Estimates from a network trained on simulations for materials that may not exist (not first-principles results)

Mo2BaO6 in Pnma | ML-r²SCAN | Poisson's ratio ν: 0.277
GaNi6Hf in P4/mmm | ML-r²SCAN | Poisson's ratio ν: 0.306
Pt2HfNa2S2O9 in R-3m | ML-r²SCAN | Poisson's ratio ν: 0.298
AlPd2Gd2 in P31m | ML-r²SCAN | Poisson's ratio ν: 0.347
Ru2Sc2Y in P4/mbm | ML-r²SCAN | Poisson's ratio ν: 0.353
Pd4N2BiSb in P-6m2 | ML-r²SCAN | Poisson's ratio ν: 0.404
VSnAgSe4 in I-4 | ML-r²SCAN+rVV10 | Poisson's ratio ν: 0.345
WCo8V in R-3m | ML-r²SCAN | Poisson's ratio ν: 0.295
Ir2TaHfLa in I-4m2 | ML-r²SCAN | Poisson's ratio ν: 0.357
Mg6TaSn2 in P-62m | ML-r²SCAN | Poisson's ratio ν: 0.288
InPdRhCa in P-3m1 | ML-r²SCAN | Poisson's ratio ν: 0.324
In2Pd4Sc3 in C2/m | ML-r²SCAN | Poisson's ratio ν: 0.359
Nb3BiBa4O12 in Im-3m | ML-r²SCAN | Poisson's ratio ν: 0.304
BaYGe in Pnma | ML-r²SCAN | Poisson's ratio ν: 0.264
Ir6MnCo in P4/mmm | ML-r²SCAN | Poisson's ratio ν: 0.254
Hf3Sc2Ge4 in Pnma | ML-r²SCAN | Poisson's ratio ν: 0.252